Surrogate-model predictions

## trigonal GaPO4(10-10)/hexagonal MoS2(0001) interface
ML-estimated r2SCAN+rVV10 results
work of separation per unit area: 0.2 J m⁻²

## cubic Au(100)/cubic BeTe(100) interface
ML-estimated r2SCAN+rVV10 results
remark: this method failed a lab check: work of separation
work of separation per unit area: 1.4 J m⁻²

## monoclinic tungsten trioxide-type WO3(−101) covered by Ni(001)
ML-estimated r2SCAN+rVV10 results
remark: this method failed a lab check: a work of adhesion's change between two substrates
interface separation energy: 1.2 J m⁻²

## monoclinic CuAl(10-1)/cubic Ta(100) interface
ML-estimated r2SCAN+rVV10 results
work of separation per unit area: 3.9 J m⁻²

## P63/mmc ScTe(10-10) on Fm-3m Co2FeAl(111)
ML-estimated r2SCAN+rVV10 results
work of separation per unit area: 2.2 J m⁻²

## Pm-3m YPd3(100) on I-42m Cu2HgSiTe4(001)
ML-estimated r2SCAN+rVV10 results
remark: this method failed a lab check: work of separation
work of separation per unit area: 1.7 J m⁻²

## orthorhombic FeAl6(100)/rhombohedral PdCoO2(01-12) interface
ML-estimated r2SCAN+rVV10 results
work of separation per unit area: 2.8 J m⁻²

## P6/mmm MgB2(10-11) on P63/mmc Ru(0001)
ML-estimated r2SCAN+rVV10 results
work of separation per unit area: 3.8 J m⁻²

## cubic BaO(100)/triclinic CaGe2O5(10-1) interface
ML-estimated r2SCAN+rVV10 results
work of separation per unit area: 0.9 J m⁻²

## rhombohedral Cr2O3(01-12)/tetragonal MgTa2O6(101) interface
ML-estimated r2SCAN+rVV10 results
work of separation per unit area: 1.5 J m⁻²

## Pm-3n V3Ge(100) on P41212 SiO2(001)
ML-estimated r2SCAN+rVV10 results
remark: this method failed a lab check: work of separation
work of separation per unit area: 3.2 J m⁻²

## tetragonal Hf3Ge(100)/tetragonal SrTiN2(001) interface
ML-estimated r2SCAN+rVV10 results
remark: this method failed a lab check: work of separation
work of separation per unit area: 2.1 J m⁻²

## pseudobrookite-type Ta3N5(110) covered by Ba(110)
ML-estimated r2SCAN+rVV10 results
remark: this method failed its lab check
interface separation energy: 1.4 J m⁻²

## cubic Cu(100)/tetragonal WB(001) interface
ML-estimated r2SCAN+rVV10 results
work of separation per unit area: 3.9 J m⁻²

## Fm-3m TaC(100) on Pm-3n V3Sn(100)
ML-estimated r2SCAN+rVV10 results
work of separation per unit area: 3.1 J m⁻²

## tetragonal TiGa3(101)/cubic SrMg(110) interface
ML-estimated r2SCAN+rVV10 results
work of separation per unit area: 1.9 J m⁻²

## cubic PrMg2(110)/cubic CoO(100) interface
ML-estimated r2SCAN+rVV10 results
remark: this method failed a lab check: work of separation
work of separation per unit area: 1.7 J m⁻²

## C2/m Nb6C5(110) on Pm-3m MgAg(110)
ML-estimated r2SCAN+rVV10 results
work of separation per unit area: 2.5 J m⁻²

## cubic NdZn(100)/orthorhombic TiGe2(010) interface
ML-estimated r2SCAN+rVV10 results
work of separation per unit area: 2.6 J m⁻²

## I4/mcm Ni2B(101) on Pm-3m YPt3(110)
ML-estimated r2SCAN+rVV10 results
work of separation per unit area: 4.1 J m⁻²

## R-3 Pd20Te7(11-20) on P-6m2 ZrTe(10-11)
ML-estimated r2SCAN+rVV10 results
work of separation per unit area: 2.4 J m⁻²

## orthorhombic Si2CN4(100)/cubic IrAs3(110) interface
ML-estimated r2SCAN+rVV10 results
work of separation per unit area: 1.1 J m⁻²

## Fm-3m TaC(100) on I4/mcm Zr2Ni(101)
ML-estimated r2SCAN+rVV10 results
work of separation per unit area: 3.3 J m⁻²

## cubic Cu(100)/hexagonal LaBr3(10-10) interface
ML-estimated r2SCAN+rVV10 results
remark: this method failed a lab check: work of separation
work of separation per unit area: 0.4 J m⁻²